Neural-network predictions (not first-principles results).

When CaAl$_{6}$ZnSiAs$_{4}$S$_{7}$ in #2 is calculated with ML-r2SCAN meta-GGA, the estimated band gap is 2.3 eV. We ran ML-r2SCAN+rVV10 on Ag$_{2}$HfGeO$_{5}$ in #62 and found that its estimated band gap is 1.5 eV. When WTe$_{3}$O$_{12}$ in #148 is calculated with ML-r2SCAN meta-GGA, the estimated band gap is 2.5 eV. When Fe$_{3}$YCrO$_{6}$ in #167 is calculated with ML-r2SCAN+U, the estimated band gap is 2.0 eV. When Fr6Rb4Ba3Zn2O10 in I4/mmm is calculated with ML-r2SCAN meta-GGA, the estimated band gap is 1.4 eV. When Pt4PdZn6Ga6 in P3m1 is calculated with ML-DFT (PBEsol), the estimated band gap is 0.0 eV. When NaMgAl₂N₃ in #14 is calculated with ML-r2SCAN meta-GGA, the estimated band gap is 3.1 eV. When ScCo$_{2}$Al in #225 is calculated with ML-r2SCAN meta-GGA, the estimated band gap is 0.0 eV. We ran ML-r2SCAN meta-GGA on La$_{3}$Ag$_{4}$Sn$_{4}$ in #71 and found that its estimated band gap is 0.0 eV. When BiAsRhIrO$_{6}$ in #10 is calculated with ML-r2SCAN meta-GGA, the estimated band gap is 0.2 eV. When Cs4K4Ga2Ge3As7 in Ibam is calculated with ML-r2SCAN+rVV10, the estimated band gap is 0.0 eV. We ran ML-r2SCAN meta-GGA on Sc8C3W4 in Imma and found that its estimated band gap is 0.0 eV. When Cs$_{2}$AgSbCl$_{6}$ (cesium silver antimony chloride) in #225 is calculated with ML-r2SCAN+D4, the estimated band gap is 1.6 eV. We ran ML-r2SCAN+rVV10 on C14H16O4S in P-1 and found that its estimated band gap is 3.5 eV. When TaAu$_{2}$ in #139 is calculated with ML-r2SCAN+rVV10, the estimated band gap is 0.0 eV. When ScP$_{2}$S$_{6}$ in #146 is calculated with ML-r2SCAN+rVV10, the estimated band gap is 0.0 eV.